Rough figures, taken from calculations and perturbed at random

Crystal & Symmetry & System & Functional & Remark & Result \\
\hline
ordered Hf0.5Zr0.5O2 & Pc & oxygen–silicon defect pair (O_i–Si_Hf), an ordered alloy & approximate HSE06 & some electrons of Si_Hf–O_i(-4) may be the host's own; Si_Hf–O_i(-4) may not be converged & Ec − ε(2-/4-) 0.18 eV \\
diamond cubic Si & Fd-3m & antimony–gold defect pair (Sb_Si–Au_Si) & approximate HSE06 & - & Ec − ε(+/0) 0.99 eV \\
zinc-blende CdTe & F-43m & Ag on Cd's site next to Na on Cd's site & approximate HSE06 & - & Ec − ε(0/2-) 0.86 eV \\
monoclinic HfO2 & P21/c & niobium–carbon defect pair (Nb_Hf–C_O) & approximate HSE06 & - & Ec − ε(3+/2+) 3.45 eV \\
wurtzite GaN & P63mc & C on N's site next to Zn on Ga's site & approximate HSE06 & - & Ec − ε(4+/-) 2.33 eV \\
monoclinic ZrO2 & P21/c & interstitial O & approximate HSE06 & - & Ec − ε(0/2-) 2.64 eV \\
β-Ga2O3 & C2/m & lithium–iron defect pair (Li_Ga–Fe_Ga) & approximate HSE06 & - & Ec − ε(2+/+) 3.8 eV \\